Estimated by a model fitted to DFT

| Crystal | Symmetry | Case | Theory | Migration barrier [eV] |
|---|---|---|---|---|
| 4H-silicon carbide | #186 | Feᵢ diffusion, charge state +3 | ML-r2SCAN meta-GGA | 2.75 |